Machine-learning estimates, not calculations

When Im-3m Ta(100) on Fm-3m SrS(100) is calculated with ML-estimated r2SCAN+rVV10 (remark: this method failed a lab check: work of separation), the separation work is 1.11 J/m2.

We ran ML-estimated r2SCAN+rVV10 on a tetragonal Hf3Ge(100)/orthorhombic GeSe(001) stack (remark: this method failed a lab check: work of separation) and found that its separation work is 2.75 J/m2.

We ran ML-estimated r2SCAN+rVV10 on a face-centered cubic Pt(111)/α-CaF2(111) stack (remark: this method failed a lab check: work of separation) and found that its separation work is 0.52 J/m2.

We ran ML-estimated r2SCAN+rVV10 on a CrSi2-type TaGe2(10-11)/C49 ZrSi2(010) stack and found that its separation work is 3.16 J/m2.

When a cubic ScS(100)/body-centered cubic W(110) stack is calculated with ML-estimated r2SCAN+rVV10, the separation work is 2.24 J/m2.

When a cubic Ca(111)/rhombohedral RbHoO2(0001) stack is calculated with ML-estimated r2SCAN+rVV10 (remark: this method failed a lab check: work of separation), the separation work is 0.17 J/m2.

We ran ML-estimated r2SCAN+rVV10 on I4/mmm NbPd3(001) on P-43m Cu3TaS4(110) (remark: this method failed a lab check: work of separation) and found that its separation work is 2.04 J/m2.

We ran ML-estimated r2SCAN+rVV10 on a hexagonal Nb2GaC(10-10)/body-centered cubic Na(110) stack and found that its separation work is 0.91 J/m2.

When a 3C-Ag(111)/InSe(0001) [P6_3/mmc] stack is calculated with ML-estimated r2SCAN+rVV10 (remark: this method failed a lab check: work of separation), the separation work is 0.59 J/m2.

When a TaN(10-10) [P-62m]/orthorhombic Pt2Ge3(100) stack is calculated with ML-estimated r2SCAN+rVV10, the separation work is 3.18 J/m2.

We ran ML-estimated r2SCAN+rVV10 on a pyrite CuS2(100)/orthorhombic YGe3(010) stack and found that its separation work is 2.44 J/m2.

We ran ML-estimated r2SCAN+rVV10 on a hexagonal Nb2AlC(0001)/orthorhombic HfTe5(021) stack and found that its separation work is 2.66 J/m2.

We ran ML-estimated r2SCAN+rVV10 on Al(111) on YB2(10−11) (aluminium diboride structure) (remark: this method has passed no lab check, and failed one on pairs that react) and found that its ideal work of separation (W_sep) is 2.36 J/m2.

We ran ML-estimated r2SCAN+rVV10 on a hexagonal Ta2GaC(0001)/hexagonal ZrNi3(10-10) stack and found that its separation work is 5.39 J/m2.

We ran ML-estimated r2SCAN+rVV10 on a C49 HfGe2(010)/cubic ScNiSb(100) stack (remark: this method failed a lab check: work of separation) and found that its separation work is 2.44 J/m2.

When a cubic FeCo(110)/cubic LaRu2(110) stack is calculated with ML-estimated r2SCAN+rVV10, the separation work is 3.76 J/m2.

We ran ML-estimated r2SCAN+rVV10 on a rhombohedral UO2F2(0001)/monoclinic Nb2O5(100) stack and found that its separation work is 0.35 J/m2.

When Cmcm FeAl6(001) on I4/mcm Fe2B(101) is calculated with ML-estimated r2SCAN+rVV10, the separation work is 3.69 J/m2.

We ran ML-estimated r2SCAN+rVV10 on a rhombohedral Al2O3(0001)/cubic InSb(111)A stack and found that its separation work is 0.88 J/m2.

When a tetragonal TaAs(001)/TiSi2(111) [Fddd] stack is calculated with ML-estimated r2SCAN+rVV10, the separation work is 4.08 J/m2.

We ran ML-estimated r2SCAN+rVV10 on I4/mmm In(110) on P-3m1 MgO2H2(0001) (remark: this method failed a lab check: work of separation) and found that its separation work is 0.31 J/m2.

When a cubic RuTe2(110)/SiC(110) [F-43m] stack is calculated with ML-estimated r2SCAN+rVV10, the separation work is 1.43 J/m2.

We ran ML-estimated r2SCAN+rVV10 on an orthorhombic Cu3Sn(021)/hexagonal Ho(10-11) stack and found that its separation work is 2.74 J/m2.

We ran ML-estimated r2SCAN+rVV10 on a cubic PrB6(111)/tetragonal Ti3Ge(101) stack and found that its separation work is 2.85 J/m2.

When F-43m HfPdSn(100) on I-43m Ca4Al6O13(100) is calculated with ML-estimated r2SCAN+rVV10, the separation work is 1.27 J/m2.

When Bi(0001) on top of SiC(110) (zinc blende type) is calculated with ML-estimated r2SCAN+rVV10 (remark: this method failed its lab check), the ideal work of separation (W_sep) is 1.21 J/m2.

When an ilmenite-type CaSnO3(01-12)/cubic CdS(110) stack is calculated with ML-estimated r2SCAN+rVV10, the separation work is 0.71 J/m2.

We ran ML-estimated r2SCAN+rVV10 on a Cu3Au-type VIr3(110)/hexagonal Mg(0001) stack and found that its separation work is 3.7 J/m2.

When a hexagonal TaB2(10-11)/orthorhombic FeAl3Si2(110) stack is calculated with ML-estimated r2SCAN+rVV10, the separation work is 2.63 J/m2.

When a tetragonal KN3(001)/cubic InAs(100) stack is calculated with ML-estimated r2SCAN+rVV10, the separation work is 0.45 J/m2.

We ran ML-estimated r2SCAN+rVV10 on a L12 NbRh3(111)/tetragonal Ir3Si(101) stack and found that its separation work is 5.53 J/m2.

When a hexagonal Ti(0001)/monoclinic Co2Al9(001) stack is calculated with ML-estimated r2SCAN+rVV10, the separation work is 4.29 J/m2.